As discussed, the ML-estimated band gap of Sr4Hf0.15Zr2.85PtO12 is 2.21 eV. Does anyone have the ML-estimated formation energy of NiH2 handy?
It's 0.05 eV/atom. The ML-estimated Debye θ of tetragonal InLiBa2Ge2 (P4/nmm), for what it's worth, is 242 K. As a reference point, Mn2AlC has an ML-estimated Debye characteristic temperature of 885 K.